Task: estimate the ML-r2SCAN+rVV10 result for glassy Ta₀.₄Zr₀.₃₁La₀.₁₈Te₀.₁₁O₂.₁₁ (remark: a learned potential made the glass).
Answer: ⟨CN_cation⟩ 6.12

Q: What does ML-r2SCAN+rVV10 give for glassy Hf₀.₅₈Al₀.₄₂O₁.₇₉ (remark: a learned potential made the glass)?
A: The ⟨CN_cation⟩ is 5.70.

Q: What does ML-r2SCAN+rVV10 give for amorphous Fe40Ba34Si19Zr7 oxide (remark: a learned potential made the glass)?
A: The ⟨CN_cation⟩ is 5.59.

Task: estimate the ML-r2SCAN+rVV10 result for amorphous Al63Mg24Ti13 oxide (remark: a learned potential made the glass).
Answer: ⟨CN_cation⟩ 4.71

Task: estimate the ML-r2SCAN+rVV10 result for glassy TiO2–ZrO2–La2O3–SiO2 (54.9 mol% TiO2, 26.4 mol% ZrO2, 9.9 mol% La2O3, 8.8 mol% SiO2) (remark: a learned potential made the glass).
Answer: ⟨CN_cation⟩ 6.08

Q: What does ML-r2SCAN+rVV10 give for glassy Ta₀.₄₈Hf₀.₂₈Ti₀.₂₄O₂.₂₄ (remark: a learned potential made the glass)?
A: The ⟨CN_cation⟩ is 5.86.

Task: estimate the ML-r2SCAN+rVV10 result for glassy SiLaTiOxNy (Si:La:Ti = 80:16:4, O:N = 56:44) (remark: a learned potential made the glass).
Answer: ⟨CN_cation⟩ 4.51

Task: estimate the ML-r2SCAN+rVV10 result for amorphous Zr81Al19 oxynitride with 32% N (remark: a learned potential made the glass).
Answer: ⟨CN_cation⟩ 5.81

Q: What does ML-r2SCAN+rVV10 give for amorphous Si50Y29Mg18B3 oxide (remark: a learned potential made the glass)?
A: The ⟨CN_cation⟩ is 4.89.

Q: What does ML-r2SCAN+rVV10 give for glassy Al₀.₅₁Nb₀.₃₉Hf₀.₁O₁.₉₄ (remark: a learned potential made the glass)?
A: The ⟨CN_cation⟩ is 5.24.

Q: What does ML-r2SCAN+rVV10 give for amorphous Ti59Zr41 oxide (remark: a learned potential made the glass)?
A: The ⟨CN_cation⟩ is 6.09.

Task: estimate the ML-r2SCAN+rVV10 result for glassy SiMgOxNy (Si:Mg = 95:5, O:N = 85:15) (remark: a learned potential made the glass).
Answer: ⟨CN_cation⟩ 4.01